Estimates for ideal, clean interfaces

1. TiAlN2(001) [P4/mmm] [rock salt (100)] on a Ca(110) [Fm-3m] substrate: estimated r2SCAN+rVV10 work of separation 0.79 J/m²
2. Fe(110)/TiAl-terminated antiperovskite-structured Ti3AlN(111): estimated r2SCAN+rVV10 (remark: this method has passed no lab check, and failed one on pairs that react) work of separation 4.79 J/m²
3. Ti2AlN(0001) [P63/mmc] on a SrMoO4(112) [I41/a] substrate: estimated r2SCAN+rVV10 (remark: this method failed a lab check: work of separation) work of separation 2.93 J/m²
4. Fm-3m NdN(100) on Pnma Sn2S3(001): estimated r2SCAN+rVV10 work of separation 0.88 J/m²